{"compound": "α-Mg2GeO4", "system": "Sb dopant on a Ge site (SbGe)", "method": "ML-r2SCAN with HSE06 band edges", "remark": "further charges may be stable", "(1-/0) charge transition level above the VBM [eV]": 4.30}
{"compound": "CdSc2O4", "space_group": "Fd-3m", "system": "N on O's site", "method": "ML-r2SCAN with HSE06 band edges", "remark": "further charges may be stable", "(0/1+) charge transition level above the VBM [eV]": 1.35}
{"compound": "Sn(100)–MgF2(101) interface", "method": "ML-r2SCAN+rVV10 with HSE06 band edges", "barrier height Φ_Bn [eV]": 3.08}
{"compound": "amorphous 54.7HfO2–24.2Ga2O3–21.1SnO2 (mol%)", "method": "ML-r2SCAN+rVV10", "remark": "a learned potential made the glass", "Young modulus [GPa]": 133}
{"compound": "interface of InxGa1−xAs (x = 0.25) with GaAs1−xSbx (x = 0.25) grown on InP(110)", "method": "ML-HSE06 + spin-orbit coupling", "remark": "this method failed a lab check", "barrier height for holes going from In0.25Ga0.75As to GaAs0.75Sb0.25 [eV]": -0.22}
{"compound": "Zn3Rh2TiO8", "space_group": "C2/m", "system": "interstitial F", "method": "an ML model of the study of a defect (r2SCAN, against HSE06's band edges)", "remark": "further charges may be stable", "E_form (mid-gap Fermi level, growth conditions favoring the defect) [eV]": 1.99}
{"compound": "K6Sn2Se7", "space_group": "C2/c", "method": "ML-r2SCAN+rVV10", "CBM effective mass [m_0]": 0.37}
{"compound": "Ca3La2Au2", "space_group": "C2/m", "method": "ML-r2SCAN", "modulus of rigidity [GPa]": 14.7}
{"compound": "SrAg3", "space_group": "Pm-3m", "system": "(100)-oriented surface", "method": "ML-r2SCAN", "specific surface energy [J/m^2]": 0.62}
{"compound": "GaIr2In2", "space_group": "Immm", "method": "ML-r2SCAN", "predicted bandgap [eV]": 0.00}
{"compound": "Ge4SeS3", "space_group": "P-1", "system": "Mn dopant on a Ge site (MnGe)", "method": "an ML model of the study of a defect (r2SCAN+rVV10, against HSE06's band edges)", "remark": "further charges may be stable", "E_form (mid-gap Fermi level, growth conditions favoring the defect) [eV]": 0.58}
{"compound": "Hf3SiNiSb7", "space_group": "Pmma", "method": "ML-r2SCAN", "modulus of rigidity [GPa]": 55}
{"compound": "LiC2Br5", "space_group": "Cm", "system": "(001)-oriented surface", "method": "ML-r2SCAN+rVV10", "specific surface energy [J/m^2]": 0.12}
{"compound": "PbNiTeO6", "space_group": "P-31c", "method": "ML-r2SCAN+U", "m_h [m_0]": 5.2}
{"compound": "TaTiCr3Ir4", "space_group": "I-4m2", "method": "ML-r2SCAN", "plasma frequency [eV]": 2.99}
{"compound": "AgPoO4", "space_group": "Pca2_1", "method": "ML-HSE06", "predicted bandgap [eV]": 0.58}
{"compound": "SrCa2CeAu4", "space_group": "R-3m", "method": "ML-r2SCAN", "plasma frequency [eV]": 3.70}
{"compound": "Ta(110)–RuB2(110) interface", "method": "ML-r2SCAN+rVV10", "remark": "this method failed a lab check", "work of separation (WoS) [J/m^2]": 5.18}
{"compound": "bilayer VCo2Te2", "method": "ML-r2SCAN+rVV10", "remark": "this method failed a lab check", "interlayer separation energy [J/m^2]": 0.383}
{"compound": "Y4Ga2Co2IrPd", "space_group": "R3m", "method": "ML-r2SCAN", "predicted bandgap [eV]": 0.00}
{"compound": "Li6SbAs", "space_group": "I4_1/amd", "system": "Fe interstitial defect (Fe_i)", "method": "an ML model of the study of a defect (r2SCAN, against HSE06's band edges)", "remark": "further charges may be stable", "E_form (mid-gap Fermi level, growth conditions favoring the defect) [eV]": 2.13}
{"compound": "Rh", "system": "Zn at infinite dilution", "method": "ML-r2SCAN", "heat of solution with respect to the pure elemental solute [eV]": -0.59}
{"compound": "orthorhombic In4Se3(010) deposited on orthorhombic Sr2SnS4(100)", "method": "ML-r2SCAN+rVV10 with HSE06 band edges", "barrier height for holes going from In4Se3 to Sr2SnS4 [eV]": 2.00}
{"compound": "Sr2LaInO5", "space_group": "Cmc2_1", "method": "ML-r2SCAN", "low-frequency dielectric constant": 18.9}